Machine-learning estimates for possibly hypothetical materials (not simulated directly).

With ML-DFT-r2SCAN, we obtain for BaBi₂O₆ (space group P3̄1m, trigonal) a m_e*[001] of 0.59 m₀.

With ML-r²SCAN+U+rVV10, we obtain for MnMgBr₄ (space group C2/m, monoclinic) a m_e*[001] of 3.1 m₀.

With ML-r²SCAN+U, we obtain for CsAcCoO4 (space group P21/m) a m_e*[001] of 25.7 m₀.

Calculations on Rb₂Si₂BiSb (space group P3m1, trigonal) with ML-r²SCAN+rVV10 yield a m_e*[001] of 0.56 m₀.

With ML-r²SCAN+rVV10, we obtain for Rb₃TlSbBr₄Cl₅ (space group Cc, monoclinic) a m_e*[001] of 0.56 m₀.

Calculations on Fe₈SiGe₃S₁₆ (space group I4̄2m, tetragonal) with ML-DFT-r2SCAN yield a m_e*[001] of 2.78 m₀.

With ML-r²SCAN+rVV10, we obtain for Sr₃TeO₄Br₂ (space group Amm2, orthorhombic) a m_e*[001] of 3.0 m₀.

With ML-DFT-r2SCAN, we obtain for CaZnF₄ (space group Cmc2₁, orthorhombic) a m_e*[001] of 0.57 m₀.

With ML-DFT-r2SCAN, we obtain for AgAuGa₂S₄ (space group I4̄, tetragonal) a m_e*[001] of 0.131 m₀.

Calculations on Ag₂MnSnTe₄ (space group I4̄2m, tetragonal) with ML-r²SCAN+rVV10 yield a m_e*[001] of 0.180 m₀.

Calculations on Ba₂CaAs₂ (space group Ibam, orthorhombic) with ML-r²SCAN+rVV10 yield a m_e*[001] of 0.32 m₀.

Calculations on FrAgI₂ (space group I4̄2d, tetragonal) with ML-DFT-r2SCAN yield a m_e*[001] of 0.30 m₀.